At the ML-r2SCAN+rVV10 level, CaSO4·2H2O (space group No. 15) shows a hole effective mass of 12.1 m₀. At the ML-r2SCAN meta-GGA level, Na6Sn2S7 (space group No. 15) shows an effective mass of electrons of 0.37 m₀. According to ML-r2SCAN meta-GGA, YCd11 (space group No. 221) has a predicted VBM–CBM gap of 0.00 eV. At the ML-r2SCAN+rVV10 level, AlFeSb14Te24 (space group No. 8) shows an E_f of -0.11 eV/atom. At the ML-r2SCAN meta-GGA level, a neutral Sc vacancy in Sc3MgNi2 (space group P4/mmm) (Sc-rich) shows an energy of formation of 2.10 eV. At the ML-r2SCAN+rVV10 level, the (010) surface of V2Sn3S15 (space group Aea2) (from the bulk band edges) shows an IP of 5.52 eV. According to ML-r2SCAN+rVV10, a (110)-oriented surface of Hg3In2Te6 (space group No. 5) (from the bulk band edges) has an IP of 5.23 eV. According to ML-r2SCAN with HSE06 band edges, the interface between LaOs2 and Si(001), with Mo segregated at the interface (remark: this method failed a lab check) has an n-type Schottky barrier height of 0.35 eV. At the ML-r2SCAN+rVV10 level, a stack of two V2PdS6 monolayers (remark: this method failed a lab check) shows a work of separation W_sep of 0.368 J/m². According to ML-r2SCAN meta-GGA, IrBi2 (space group No. 58) has an average linear thermal expansion coefficient at 300 K of 9.1 ×10⁻⁶ K⁻¹. According to ML-DFT (PBEsol), a neutral V(O) center in CaNb3In2Ru4O20 (space group No. 164) (O-rich limit) has an energy of formation of 2.53 eV. At the ML-r2SCAN+rVV10 level, Be2Sn2Sb3As (space group No. 5) shows an isotopically pure average lattice thermal conductivity at 300 K (r2SCAN, BTE) of 19.4 W/(m·K).